Calculated results with some random noise added

Crystal  Symmetry  Case  Functional  Remark  Result
hexagonal gallium(III) nitride  -  Sn incorporated on the Ga sublattice paired with O incorporated on the N sublattice (SnGa–ON)  approximate HSE06  -  complex binding energy (O(N)[+] + Sn(Ga)[+] → (O(N)–Sn(Ga))[2+], energy cost of separating the pair) -0.79 eV
HfZrO4  Pc  F on O's site next to Y on Zr's site, an ordered alloy  approximate HSE06  -  complex binding energy (neutral defects, energy cost of separating the pair) 5.28 eV
alpha-aluminium oxide  -  Zr incorporated on the Al sublattice paired with Si incorporated on the Al sublattice (ZrAl–SiAl)  approximate HSE06  -  complex binding energy (neutral defects, energy cost of separating the pair) 2.51 eV
silicon-I  -  Te substitutional paired with a Sn substitutional (TeSi–SnSi)  approximate HSE06  -  complex binding energy (Fermi level in the middle of the gap, energy cost of separating the pair) 0.41 eV
bixbyite In2O3  Ia-3  F on O's site next to Mo on In's site  approximate HSE06  -  complex binding energy (F(O)[+] + Mo(In)[3+] → (F(O)–Mo(In))[4+], energy cost of separating the pair) -1.41 eV
dicopper oxide  Pn-3m  H in an interstitial position paired with Cl incorporated on the O sublattice (H(i)–Cl(O))  approximate HSE06  -  complex binding energy (neutral defects, energy cost of separating the pair) 1.62 eV
4H-silicon carbide  P63mc  H in an interstitial position paired with N incorporated on the C sublattice (H(i)–N(C))  approximate HSE06  -  complex binding energy (N(C)[+] + H(i)[+] → (N(C)–H(i))[2+], energy cost of separating the pair) -0.74 eV
periclase (magnesia)  -  Na incorporated on the Mg sublattice paired with F incorporated on the O sublattice (NaMg–FO)  approximate HSE06  -  complex binding energy (neutral defects, energy cost of separating the pair) 7 eV
monoclinic gallia  -  F incorporated on the O sublattice paired with Cl incorporated on the O sublattice (FO–ClO)  approximate HSE06  -  complex binding energy (Cl(O)[+] + F(O)[+] → (Cl(O)–F(O))[2+], energy cost of separating the pair) -0.25 eV
zincblende gallium(III) arsenide  F-43m  Sn incorporated on the Ga sublattice paired with S incorporated on the As sublattice (SnGa–SAs)  approximate HSE06  -  complex binding energy (S(As)[+] + Sn(Ga)[+] → (S(As)–Sn(Ga))[2+], energy cost of separating the pair) -0.56 eV
monoclinic HfO2  P21/c  Y on Hf's site next to a vacancy of O  approximate HSE06  -  complex binding energy (Y(Hf)[-] + V(O)[2+] → (Y(Hf)–V(O))[+], energy cost of separating the pair) 1.15 eV
rutile SnO2  P42/mnm  Ga on Sn's site next to N on O's site  approximate HSE06  -  complex binding energy (Ga(Sn)[-] + N(O)[0] → (Ga(Sn)–N(O))[-], energy cost of separating the pair) 0.06 eV
w-aluminum nitride  -  Sc incorporated on the Al sublattice paired with O incorporated on the N sublattice (ScAl–ON)  approximate HSE06  -  complex binding energy (O(N)[+] + Sc(Al)[0] → (O(N)–Sc(Al))[+], energy cost of separating the pair) 0.57 eV
rutile GeO2  P42/mnm  As on Ge's site next to Ga on Ge's site  approximate HSE06  -  complex binding energy (As(Ge)[+] + Ga(Ge)[-] → (As(Ge)–Ga(Ge))[0], energy cost of separating the pair) 0.45 eV
calcium fluoride  Fm-3m  F monovacancy paired with Y incorporated on the Ca sublattice (VF–YCa)  approximate HSE06  -  complex binding energy (Y(Ca)[+] + V(F)[+] → (Y(Ca)–V(F))[2+], energy cost of separating the pair) -0.87 eV
m-zirconium oxide  -  Nb incorporated on the Zr sublattice paired with Cl incorporated on the O sublattice (NbZr–ClO)  approximate HSE06  -  complex binding energy (Cl(O)[0] + Nb(Zr)[-] → (Cl(O)–Nb(Zr))[-], energy cost of separating the pair) -0.01 eV
alpha-quartz SiO2  P3221  Hf on Si's site next to interstitial H  approximate HSE06  -  complex binding energy (Hf(Si)[0] + H(i)[+] → (Hf(Si)–H(i))[+], energy cost of separating the pair) -0.05 eV
hafnon (hafnium orthosilicate)  -  O monovacancy paired with an O monovacancy (VO–VO)  approximate HSE06  -  complex binding energy (V(O)[0] + V(O)[+] → (V(O)–V(O))[+], energy cost of separating the pair) 0.85 eV
cubic diamond (carbon)  -  interstitial C paired with an Al substitutional (C(i)–Al(C))  approximate HSE06  -  complex binding energy (Al(C)[-] + C(i)[0] → (Al(C)–C(i))[-], energy cost of separating the pair) 1.63 eV
boron nitride  F-43m  Mg incorporated on the B sublattice paired with Mg incorporated on the B sublattice (MgB–MgB)  approximate HSE06  -  complex binding energy (Mg(B)[0] + Mg(B)[0] → (Mg(B)–Mg(B))[0], energy cost of separating the pair) 0.05 eV
zincblende SiGe  -  Si monovacancy paired with C incorporated on the Si sublattice (VSi–CSi), ordered arrangement of the alloy atoms  approximate HSE06  C_Si–v_Si(-2) can rearrange into a lower defect; C_Si–v_Si can rearrange into a lower defect; C_Si(0) can rearrange into a lower defect  complex binding energy (Fermi level at the conduction band minimum, energy cost of separating the pair) 0.17 eV
rhombohedral lanthanum aluminum oxide  -  La monovacancy paired with Ca incorporated on the La sublattice (VLa–CaLa)  approximate HSE06  Ca_La–v_La(-4) may not be converged  complex binding energy (Ca(La)[-] + V(La)[3-] → (Ca(La)–V(La))[4-], energy cost of separating the pair) -0.5 eV
α-germanium  -  B substitutional paired with an Al substitutional (BGe–AlGe)  approximate HSE06  -  complex binding energy (neutral defects, energy cost of separating the pair) -0.18 eV
2H-molybdenum(IV) sulfide  P63/mmc  Mo monovacancy paired with C incorporated on the S sublattice (VMo–CS)  approximate HSE06  C_S–v_Mo can rearrange into a lower defect  complex binding energy (neutral defects, energy cost of separating the pair) 2.52 eV